| Formula | Symmetry | Theory | Result |
|---|---|---|---|
| Zr4ON5 | C2/m | ML-r²SCAN | cohesive energy (E_coh) 6.92 eV per atom |
| Sc3ZrSn | P21/m | ML-r²SCAN | solar absorptivity of the opaque material 45.3 % |